Estimated by a model fitted to DFT

Compound, Method, Work of separation [J/m²]
tetragonal CuAu(110)/fcc Cu(111), ML-estimated r2SCAN+rVV10, 2.98
Pm-3m TaIr3(111) on Fm-3m Al(100), ML-estimated r2SCAN+rVV10, 4.62